ML estimates (not simulated directly).

Calculations on amorphous Co55B24N21 at 3.011 g/cm³ with ML-r2SCAN+rVV10 (remark: a learned potential made the glass) yield an E of 368 GPa.
Calculations on the (111) surface plane of Cd<sub>2</sub>MgWO<sub>6</sub> in Fm-3m, #225 (from the bulk band edges) with ML-hybrid DFT (HSE06) yield an E<sub>vac</sub> − E<sub>VBM</sub> of 6.02 eV.
With ML-HSE06+SOC, we obtain for the In<sub>0.1875</sub>Al<sub>0.8125</sub>As<sub>0.75</sub>P<sub>0.25</sub>/AlAs<sub>1−x</sub>P<sub>x</sub> (x = 0.4375) interface, strained to GaAs (001) (remark: this method failed a lab check) a valence band offset of In<sub>0.1875</sub>Al<sub>0.8125</sub>As<sub>0.75</sub>P<sub>0.25</sub> with respect to AlAs<sub>0.5625</sub>P<sub>0.4375</sub> of 0.20 eV.
Calculations on BaSrC<sub>3</sub> in C2/m, #12 with ML-HSE06, on the structure from r2SCAN yield a high-frequency dielectric constant (HSE06) of 5.30.
With ML-r2SCAN+rVV10 with HSE06 band edges, we obtain for Im-3m Ta(100) on Fm-3m SrO(100) (remark: this method failed a lab check) a barrier height Φ<sub>Bn</sub> of 0.30 eV.
With ML-DFT (r2SCAN), we obtain for Ho<sub>2</sub>MgGe<sub>2</sub> in P4/mbm, #127 a formation energy from the elements of -0.87 eV per atom.
With ML-DFT (r2SCAN), we obtain for amorphous Fe92B6Hf2 (remark: a learned potential made the glass; the modulus is about 15% above a fully relaxed glass's) an E of 148 GPa.
With ML-DFT (r2SCAN), we obtain for neutral V<sub>Y</sub> in Y<sub>2</sub>Ti<sub>6</sub>N<sub>7</sub> in P6<sub>3</sub>/mmc, #194 (Y-rich) a defect formation energy of 2.73 eV.
Calculations on the (001) surface plane of Mo<sub>6</sub>AlGe in P-4m2, #115 with ML-DFT (r2SCAN) yield a surface energy γ of 2.66 J/m2.
Calculations on amorphous La<sub>0.93</sub>Ti<sub>0.07</sub>O<sub>1.535</sub> with ML-r2SCAN+rVV10 (remark: a learned potential made the glass) yield a formation energy of -3.67 eV per atom.
With ML-hybrid DFT (HSE06), we obtain for Ni<sub>V</sub> in BiVO<sub>4</sub> in I4<sub>1</sub>/amd, #141 (remark: further charges may be stable) a (0/1+) donor level above the valence band of 0.54 eV.
With ML-DFT (r2SCAN), we obtain for the (10-10) surface plane of InSe in P6<sub>3</sub>mc, #186 an E<sub>vac</sub> − E<sub>VBM</sub> of 5.51 eV.
With ML-r2SCAN+rVV10, we obtain for a hexagonal K<sub>3</sub>As(0001)/rhombohedral MgCN<sub>2</sub>(01-12) stack (remark: this method failed a lab check) a W<sub>sep</sub> of 0.23 J/m2.
With ML-DFT (r2SCAN), we obtain for SnNb<sub>2</sub>O<sub>6</sub> in Cm, #8 a modulus of rigidity of 54 GPa.
Calculations on the BaTiO<sub>3</sub>/SrHf<sub>x</sub>Ti<sub>1−x</sub>O<sub>3</sub> (x = 0.75) interface, strained to Ba<sub>0.5</sub>Pb<sub>0.5</sub>Sn<sub>0.5</sub>Ti<sub>0.5</sub>O<sub>3</sub> (001) with an ML model of a dielectric-dependent hybrid+SOC (remark: this method failed a lab check) yield a valence band offset of BaTiO<sub>3</sub> with respect to SrHf<sub>0.75</sub>Ti<sub>0.25</sub>O<sub>3</sub> of 0.62 eV.
With ML-hybrid DFT (HSE06), we obtain for Fe<sub>2</sub>Nb<sub>5</sub>ScSe<sub>20</sub> in Pm, #6 a predicted E<sub>gap</sub> of 0.00 eV.
Calculations on Cs4KRbCr2Cl12 in Cm with ML-r2SCAN+U+rVV10 yield a formation energy from the elements of -1.97 eV per atom.
With ML-r2SCAN+rVV10 with HSE06 band edges, we obtain for tetragonal Ba<sub>2</sub>OTe(001) on top of tetragonal CuAlSe<sub>2</sub>(110) a valence band offset of Ba<sub>2</sub>OTe with respect to CuAlSe<sub>2</sub> of 0.24 eV.
With ML-r2SCAN+U, we obtain for CaCu<sub>2</sub>O<sub>4</sub> in Pnma, #62 a K<sub>0</sub> of 127 GPa.
With ML-r2SCAN+rVV10 with HSE06 band edges, we obtain for the orthorhombic ScGe(010)/orthorhombic In<sub>4</sub>Se<sub>3</sub>(010) interface (remark: this method failed a lab check) a barrier height Φ<sub>Bn</sub> of -0.10 eV.
Calculations on the Ru/a-HfSiO<sub>4</sub> interface with ML-DFT (r2SCAN) (remark: a learned potential made the glass; this method failed a lab check) yield an eWF of 4.62 eV.
Calculations on amorphous In38Ga34Zr28 oxide with ML-DFT (r2SCAN) (remark: a learned potential made the glass) yield a zero-frequency dielectric constant of 16.4.
With ML-r2SCAN with HSE06 band edges, we obtain for a vanadium-on-calcium antisite in Ca<sub>2</sub>V<sub>2</sub>O<sub>7</sub> in P-1, #2 (remark: further charges may be stable) a (0/1+) donor level above the valence band of 3.33 eV.
Calculations on amorphous Si<sub>0.53</sub>Mg<sub>0.23</sub>Al<sub>0.2</sub>Sc<sub>0.04</sub>O<sub>1.65</sub> with ML-hybrid DFT (HSE06) (remark: a learned potential made the glass) yield a predicted E<sub>gap</sub> (incl. tail states) of 5.57 eV.
With ML-DFT (r2SCAN), we obtain for amorphous Si<sub>0.7</sub>Y<sub>0.3</sub>O<sub>x</sub>N<sub>y</sub> (N/(N+O) = 0.19) (remark: a learned potential made the glass) a predicted E<sub>gap</sub> (incl. tail states) of 3.83 eV.
Calculations on In0.625Ga0.375As0.5625P0.4375/In0.25Al0.75As on GaAs(001) with ML-HSE06+SOC (remark: this method failed a lab check) yield a conduction band offset of In<sub>0.25</sub>Al<sub>0.75</sub>As with respect to In<sub>0.625</sub>Ga<sub>0.375</sub>As<sub>0.5625</sub>P<sub>0.4375</sub> of 0.46 eV.
Calculations on neutral V<sub>Al</sub> in AlSe in R3m, #160 (Al-rich) with ML-r2SCAN+rVV10 yield a defect formation energy of 2.52 eV.
With ML-r2SCAN+rVV10, we obtain for Ag<sub>2</sub>Se<sub>3</sub>O<sub>6</sub> in P-1, #2 a predicted E<sub>gap</sub> of 2.01 eV.
Calculations on Mn3Pb on amorphous ZrO2 with ML-DFT (r2SCAN) (remark: a learned potential made the glass) yield an unrelaxed W<sub>sep</sub> of 0.51 J/m2.
With ML-DFT (r2SCAN), we obtain for the (110) surface plane of SrAl<sub>4</sub> in I4/m, #87 a vacuum work function of 3.06 eV.
Calculations on a bilayer of Co<sub>2</sub>CS<sub>2</sub> with ML-r2SCAN+rVV10 (remark: this method failed a lab check) yield a work of separation W<sub>sep</sub> of 0.426 J/m2.
With ML-DFT (r2SCAN), we obtain for PmScSiO<sub>5</sub> in P2<sub>1</sub>/c, #14 a static ε<sub>r</sub> of 14.1.